Al4SbP3 (space group Amm2) / ML-r²SCAN+rVV10 / mean lattice thermal conductivity with one isotope of each element at 300 K by the Boltzmann equation in r2SCAN: 34 W/(m K)
W (space group Im-3m), dilute Au solute / ML-DFT-r2SCAN / heat of solution from its element: 2.01 eV
Sr5Pd2Zn5 (space group C2/m), neutral Zn vacancy, Zn-rich / ML-DFT-r2SCAN / defect formation energy: 0.54 eV
MoRuS3Cl (space group P-1), (010) surface / ML-r²SCAN+rVV10 / surface energy: 0.33 J/m2